Surrogate-model predictions

Calculations on Pm-3m ScPt(111) on R-3m Ti5Al2C3(0001) with ML-predicted r2SCAN+rVV10 yield an interface separation energy of 3.63 J/m².
With ML-predicted r2SCAN+rVV10, we obtain for Pm-3m LaZn(110) on Fd-3m NdPt2(110) an interface separation energy of 2.97 J/m².
With ML-predicted r2SCAN+rVV10, we obtain for NbAu2(11-20)/TiNb3O6(10-11) (remark: this method failed a lab check: work of separation) an interface separation energy of 1.6 J/m².
With ML-predicted r2SCAN+rVV10, we obtain for ZrGe(001)/CaAg(001) an interface separation energy of 1.67 J/m².
With ML-predicted r2SCAN+rVV10, we obtain for NbB2(10-11)/hexagonal MoTe2(0001) (remark: this method failed a lab check: work of separation) an interface separation energy of 0.57 J/m².
With ML-predicted r2SCAN+rVV10, we obtain for RbLaS2(10-14)/RbSmSe2(10-14) an interface separation energy of 0.91 J/m².
Calculations on I4/m Ti4O5(101) on P63mc Ru7B3(0001) with ML-predicted r2SCAN+rVV10 yield an interface separation energy of 4.97 J/m².
Calculations on Ni2B(110)/BaSnO3(100) with ML-predicted r2SCAN+rVV10 (remark: this method failed a lab check: work of separation) yield an interface separation energy of 2.18 J/m².
With ML-predicted r2SCAN+rVV10, we obtain for hexagonal CdS(11-20)/RbTmS2(0001) an interface separation energy of 0.28 J/m².
With ML-predicted r2SCAN+rVV10, we obtain for AlGaAs2(100) [zincblende (110)]/B(11-20) an interface separation energy of 1.63 J/m².
Calculations on BaCu2S2(001)/BaAgP(0001) with ML-predicted r2SCAN+rVV10 yield an interface separation energy of 0.86 J/m².
With ML-predicted r2SCAN+rVV10, we obtain for CoSn(10-10)/InGaP2(001) [zincblende (100)] (remark: this method failed a lab check: work of separation) an interface separation energy of 1.82 J/m².